Machine-learning estimates, not calculations

We ran ML-estimated HSE06 on the nearest-neighbour pair of Re at a site normally held by Ti and Sn at a site normally held by Ti in anatase TiO2 (remark: shallow levels aren't counted) and found that its E_C − ε(+1/0) is 0.08 eV.
When C on O's site next to F on O's site in theta-Al2O3 (C2/m) is calculated with ML-HSE06 (remark: shallow levels aren't counted), the CBM-referenced depth of ε(0/-1) is 2.48 eV.
We ran estimated HSE06 on the Te_Si-C_i pair in 4H-SiC (remark: shallow levels aren't counted) and found that its distance of the 0/-1 level below the conduction band is 0.03 eV.